README: all listed values are machine-learned estimates of what the stated method would give and should not be cited as calculations or measurements. Some random noise has been added.

According to ML-predicted HSE06, the binding energy of the complex for neutral pair from neutral constituents (positive if bound) for Ge on Si's site next to interstitial Ag in diamond cubic Si (Fd-3m) equals -0.2 eV.
Using ML-predicted HSE06, we find that the interstitial detachment energy (cost of moving the added interstitial far from the cluster, all species neutral) for the complex formed when an interstitial Cr atom joins a dopant-vacancy complex of composition Mg4V in Ge is about 2.37 eV.
Density functional theory with ML-predicted HSE06 puts the binding energy Eb for neutral pair from neutral constituents (energy cost of separating the pair) for a Ta–N defect pair (Ta_i–N_Si) in elemental silicon-I at 1.9 eV.
Based on ML-predicted HSE06, the incremental interstitial binding energy for a vacancy with three Ge on neighbouring lattice sites in Si after capturing the Cu_i defect (remark: all defects neutral) is estimated at about 3.59 eV.
Evaluating the Eb (neutral defects, isolated defects minus complex) for a complex of a Be-on-Ge substitution and an interstitial vanadium atom in zinc-blende Si0.5Ge0.5 (F-43m, alloy in an ordered configuration) with ML-predicted HSE06 gives 2.06 eV.
The predicted trapping energy (energy released when the neutral cluster binds one more neutral interstitial) for the Ti interstitial attached to a cluster of four Mg substituted next to a vacancy in diamond cubic elemental silicon, using ML-predicted HSE06, is 2.4 eV.
Property: association energy for neutral pair from neutral constituents (> 0 is attractive); system: the (Cr_Si–Bi_Si) defect complex in zinc blende SiGe (F-43m, an ordered alloy); ML-predicted HSE06 value: 0.9 eV.
Within ML-predicted HSE06, the binding energy Eb for neutral defects (positive if bound) for a Cl–C defect pair (Cl_i–C_i) in diamond cubic Si comes to about 0.9 eV.
Modelling the Ba–Zr complex (Ba_Si–Zr_Si) in Si-I with ML-predicted HSE06, one finds that the E_bind (positive means attraction) for neutral pair from neutral constituents is 2.5 eV.
The ML-predicted HSE06 value of the E_bind (neutral defects, isolated defects minus complex) for Al on Si's site next to Ba on Ge's site in zinc-blende SiGe (F-43m, an ordered alloy) is 0.81 eV.
The binding energy (energy released on pairing) for neutral pair from neutral constituents obtained with ML-predicted HSE06 for the N$_{Si}$–O$_{i}$ pair in diamond cubic silicon (Fd$\bar{3}$m) is 1.0 eV.
The vacancy-dopant cluster binding energy (amount by which the neutral cluster lies below all its isolated neutral parts) that ML-predicted HSE06 assigns to a vacancy decorated with two C and two N on adjacent substitutional sites in diamond cubic Si (Fd-3m) is about 6.5 eV.
For a system consisting of the defect in diamond-cubic Ge (Fd-3m) made by adding the Mn_i defect to a complex of one vacancy and four Te on adjoining lattice sites, the ML-predicted HSE06 interstitial detachment energy (cost of moving the added interstitial far from the cluster, all species neutral) is 1.3 eV.
Within ML-predicted HSE06, the E_bind (> 0 is attractive) for neutral pair from neutral constituents for a manganese substitutional complexed with a chromium substitutional (MnSi–CrSi) in diamond cubic silicon (Fd-3m, no. 227) comes to about 2.0 eV.
The total binding energy (neutral cluster relative to all its separate neutral parts, positive if bound) for the dopant-decorated vacancy Be3SeV in Ge, according to ML-predicted HSE06, is about 4.31 eV.
